Estimated by a model fitted to DFT

## corundum (Al2O3), complex of La on the Al sublattice and Li on the Al sublattice at nearest-neighbour separation
ML-predicted HSE06 results
binding energy for E_F pinned at the conduction band's bottom: 0.29 eV

## 4H-SiC, W on Si's site next to interstitial Fe
surrogate HSE06 results
charge-conserving binding energy for W_Si(0) + Fe_i(0) → W_Si–Fe_i(0): 0.94 eV